ML-r²SCAN gives Mn9Co16Ge7 (Fm-3m) a bulk modulus B0 of 207 GPa.

ML-r²SCAN gives CaHf15Si16 (Cm) a bulk modulus B0 of 148 GPa.